ML-DFT-r2SCAN predicts that ScNi on top of F-terminated diamond(110) has an interface energy of -4.8 J/m². ML-DFT-r2SCAN predicts that Lu<sub>3</sub>Si<sub>5</sub> on top of InAs(110) has an interface energy of 0.1 J/m².